Estimated by a model fitted to DFT

monoclinic HfO₂, Si_{Hf}–Be_{Hf} pair; ML-estimated HSE06; complex binding energy (Be_{Hf}²⁻ + Si_{Hf}⁰ -> (Be_{Hf}–Si_{Hf})²⁻, positive means attraction) 0.83 eV
3C-SiC [F-43m], Bi on Si's site next to a vacancy of C; ML-estimated HSE06; complex binding energy (Bi_{Si}⁺ + V_{C}⁰ + e⁻ -> (Bi_{Si}–V_{C})⁰, positive means attraction) 2.47 eV
cubic ZnTe [F4̄3m], Hᵢ–Si_{Zn} pair; surrogate HSE06; complex binding energy (Si_{Zn}⁰ + Hᵢ⁻ -> (Si_{Zn}–Hᵢ)⁻, positive means attraction) 0.71 eV
hexagonal GaN, Se_{N}–Ca_{Ga} pair; ML-estimated HSE06; complex binding energy (Ca_{Ga}⁰ + Se_{N}⁺ -> (Ca_{Ga}–Se_{N})⁺, positive means attraction) 0.22 eV
romarchite (SnO), Cᵢ–Ba_{Sn} pair; ML-HSE06; complex binding energy (neutral pair from neutral constituents, positive means attraction) 0.28 eV
wurtzite ZnO [P63mc], Ga on Zn's site next to interstitial Zn; estimated HSE06; complex binding energy (Ga_{Zn}⁺ + Znᵢ²⁺ -> (Ga_{Zn}–Znᵢ)³⁺, positive means attraction) -1.06 eV
corundum (Al₂O₃), Fe_{Al}–Ba_{Al} pair; ML-HSE06; complex binding energy (Ba_{Al}⁺ + Fe_{Al}⁰ -> (Ba_{Al}–Fe_{Al})⁺, positive means attraction) 0.92 eV
zinc-blende SiGe [F4̄3m], Ni_{Si}–B_{Ge} pair, compositionally ordered alloy; estimated HSE06; complex binding energy (B_{Ge}⁻ + Ni_{Si}⁻ -> (B_{Ge}–Ni_{Si})²⁻, positive means attraction) -0.32 eV